Estimates, from a fitted model

Product: P63 Ce3GaPdS7
ML-estimated c-axis length: 10.1 Å